Estimated by a model fitted to DFT

ML-r2SCAN+rVV10 run on orthorhombic KNbO3(100) deposited on cubic NaBr(110) finished: work of separation = 0.32 J m⁻²